# Surrogate-model predictions

ML-r2SCAN with HSE06 band edges run on AlGaN2(10-10)/ZrNi2Ga interface (remark: this method failed a lab check) finished: electron barrier = 1.76 eV
ML-r2SCAN+rVV10 run on stack of two V2LiTe4 monolayers (remark: this method failed a lab check) finished: work of separation = 0.370 J/m²
ML-HSE06 with spin–orbit coupling run on In0.75Ga0.25As0.8125Sb0.1875/GaAs0.25Sb0.75 interface on Hg0.0625Zn0.9375Te(001) (remark: this method failed a lab check) finished: hole barrier from the first layer into the second = -0.33 eV
ML-r2SCAN+rVV10 run on Mg3AlN3 (space group P-1, No. 2) finished: hole mass = 2.66 m_e
an ML model of the study of adsorption in HSE06 (starting from r2SCAN+rVV10's structures) run on CaPd2Au3 (space group P6/mmm), (11-22) surface finished: adsorption energy of S by HSE06 = -1.36 eV
ML-r²SCAN run on face-centered tetragonal In, dilute Pt solute finished: heat of solution from its element = -0.41 eV
ML-r²SCAN run on Ca2Pd4AgGa3 (space group P-4m2) finished: shear modulus = 20.8 GPa
ML-r2SCAN+rVV10 with HSE06 band edges run on Pm-3m MgAg(100) on Ibam SiS2(110), fit 3 (remark: this method failed a lab check) finished: electron barrier = 0.61 eV
ML-HSE06, on the structure from r2SCAN+U run on Sr2MnTeO6 (space group R-3) finished: electronic permittivity = 3.75
ML-r²SCAN run on La2Cu3Rh (space group P6_3/mmc, No. 194) finished: predicted band gap = 0.00 eV
an ML model of the study of adsorption in HSE06+D4 (starting from r2SCAN's structures) run on (001) Zn3VS4 surface (space group I-42m, No. 121) finished: adsorption energy of C by HSE06+D4 = 4.32 eV
ML-r²SCAN run on Ba4SrIn2 (space group R-3m, No. 166) finished: plasma frequency = 1.36 eV
ML-r2SCAN+rVV10 run on (310) ZrB4 surface (space group P4/mbm, No. 127) finished: work function = 4.24 eV
ML-r²SCAN run on MgC2S2O6F6 (space group R-3, No. 148) finished: electronic permittivity by r2SCAN = 2.08
ML-r²SCAN run on Cr6CuPt2N5 (space group P4/mmm), (001) surface finished: surface energy = 1.27 J/m2
an ML model of a dielectric-dependent hybrid with spin–orbit coupling run on Ba0.5Pb0.5Hf0.75Sn0.25O3/Ba0.5Sr0.5Sn0.75Ge0.25O3 interface on BiScO3(001) (remark: this method failed a lab check) finished: hole barrier from the first layer into the second = 0.78 eV